trigonal Sr₄Pa₂O₉ (P3̄c1)
functional: ML-r²SCANh
remark: without LO-TO splitting
maximum zone-center phonon frequency (no LO-TO splitting): 680 cm-1

V2GaRhO8 (P43)
functional: ML-r²SCAN+U
remark: without LO-TO splitting
maximum zone-center phonon frequency (no LO-TO splitting): 929 cm-1

rhombohedral Na₂Ti₂OsSe₂O₉ (R3c)
functional: ML-r²SCAN
remark: without LO-TO splitting
maximum zone-center phonon frequency (no LO-TO splitting): 827 cm-1

monoclinic copper(I) vanadate (Cu₃VO₄) (C2)
functional: ML-r²SCAN
remark: without LO-TO splitting
maximum zone-center phonon frequency (no LO-TO splitting): 810 cm-1

orthorhombic BaGa₃Os₂NO₇ (Pbcm)
functional: ML-r²SCAN
remark: without LO-TO splitting
maximum zone-center phonon frequency (no LO-TO splitting): 884 cm-1

orthorhombic ZnRh₂SiS₆ (Imm2)
functional: ML-r²SCAN+rVV10
remark: without LO-TO splitting
maximum zone-center phonon frequency (no LO-TO splitting): 521 cm-1

GdTlGe2C2O8 (Fdd2)
functional: ML-r²SCAN
remark: without LO-TO splitting
maximum zone-center phonon frequency (no LO-TO splitting): 1598 cm-1

monoclinic Sn₁₆Te₇WO₄₈ (P2₁/c)
functional: ML-r²SCAN
remark: without LO-TO splitting
maximum zone-center phonon frequency (no LO-TO splitting): 802 cm-1

monoclinic Na₂Si₇As₆ (P2₁/m)
functional: ML-r²SCAN+rVV10
remark: without LO-TO splitting
maximum zone-center phonon frequency (no LO-TO splitting): 468 cm-1

tetragonal Y₂MoGeO₈ (I4̄)
functional: ML-r²SCAN
remark: without LO-TO splitting
maximum zone-center phonon frequency (no LO-TO splitting): 852 cm-1

monoclinic Na₂MgSi₂O₆ (P2₁)
functional: ML-r²SCAN
remark: without LO-TO splitting
maximum zone-center phonon frequency (no LO-TO splitting): 1078 cm-1

monoclinic CuMg₂SiO₅ (C2/m)
functional: ML-r²SCAN+U
remark: without LO-TO splitting
maximum zone-center phonon frequency (no LO-TO splitting): 981 cm-1

hexagonal Hf₆CuSb₂ (P6̄2m)
functional: ML-r²SCAN
remark: without LO-TO splitting
maximum zone-center phonon frequency (no LO-TO splitting): 220 cm-1

orthorhombic LiBiSiO₄ (Pnma)
functional: ML-r²SCAN
remark: without LO-TO splitting
maximum zone-center phonon frequency (no LO-TO splitting): 1000 cm-1

monoclinic Sr₆BiSb₂P (P2₁/c)
functional: ML-HSE
remark: without LO-TO splitting
maximum zone-center phonon frequency (no LO-TO splitting): 244 cm-1

tetragonal BaSr₄Mo₅O₁₅ (P4/mmm)
functional: ML-r²SCAN+U
remark: without LO-TO splitting
maximum zone-center phonon frequency (no LO-TO splitting): 737 cm-1

triclinic In₁₄Sn₁₅GeSe₃₇ (P1̄)
functional: ML-r²SCAN+rVV10
remark: without LO-TO splitting
maximum zone-center phonon frequency (no LO-TO splitting): 211 cm-1

triclinic zirconium difluoride (ZrF₂) (P1̄)
functional: ML-r²SCANh
remark: without LO-TO splitting
maximum zone-center phonon frequency (no LO-TO splitting): 484 cm-1

cubic K₄Al₃Ge₃O₁₂ (P4̄3n)
functional: ML-r²SCAN
remark: without LO-TO splitting
maximum zone-center phonon frequency (no LO-TO splitting): 964 cm-1

monoclinic cadmium gallate (CdGa₂O₄) (C2/m)
functional: ML-r²SCAN
remark: without LO-TO splitting
maximum zone-center phonon frequency (no LO-TO splitting): 725 cm-1

In7Te10 (R32)
functional: ML-r²SCAN+rVV10
remark: without LO-TO splitting
maximum zone-center phonon frequency (no LO-TO splitting): 199 cm-1

monoclinic AlGa₇N₈ (Cm)
functional: ML-r²SCANh
remark: without LO-TO splitting
maximum zone-center phonon frequency (no LO-TO splitting): 720 cm-1

monoclinic Al₆AsP₅ (C2)
functional: ML-r²SCAN+rVV10
remark: without LO-TO splitting
maximum zone-center phonon frequency (no LO-TO splitting): 464 cm-1

triclinic In₄HfRu(BO₃)₆ (P1̄)
functional: ML-r²SCAN
remark: without LO-TO splitting
maximum zone-center phonon frequency (no LO-TO splitting): 1307 cm-1